Surrogate-model predictions

We ran ML-predicted r2SCAN+rVV10 on orthorhombic Na₂PtO₂ (011) with a hexagonal Ti (101̄1) overlayer (remark: this method failed a lab check: work of separation) and found that its interfacial work of separation is 1.51 J m⁻².
When cubic AuZn (111) with a WC-type ZrTe (112̄0) overlayer is calculated with ML-predicted r2SCAN+rVV10, the interfacial work of separation is 1.75 J m⁻².